# Output of a DFT surrogate for materials that may not exist

[ML-r2SCAN with HSE06 band edges] Ni2In on ZnS(110) (remark: this method failed a lab check): Schottky barrier to the conduction band = 1.55 eV
[an ML model of the study of a defect (r2SCAN, against HSE06's band edges, with one trapped carrier's self-interaction removed)] CaF2 (Fm-3m), interstitial K (remark: further charges may be stable): ΔHf of the defect at EF = E_VBM + Eg/2 in its most favorable growth limit = 0.42 eV
[ML-r2SCAN meta-GGA] Mg₂AuSn intermetallic (No. 11): plasma frequency = 5.91 eV
[ML-r2SCAN+rVV10 with HSE06 band edges] Pm-3m Pd3Sn(100) on F-43m SiGe(110) (remark: this method failed a lab check): Schottky barrier to the conduction band = 0.80 eV
[ML-r2SCAN meta-GGA] silver strontium vanadium oxide AgSrVO₄ (No. 82): average electron effective mass = 2.30 m0
[ML-r2SCAN meta-GGA] Be₂GeAs₄ (No. 62), (100) face, from the bulk band edges: ionization potential = 5.04 eV
[ML-r2SCAN meta-GGA] a-Fe₀.₅₉B₀.₃₁Ni₀.₁ (remark: a learned potential made the glass): ρ = 7.26 g/cm^3
[ML-PBEsol+U] magnesium copper rhodium oxide MgCuRhO₄ (No. 74) (remark: without LO-TO splitting): top zone-centre optical mode = 635 cm^-1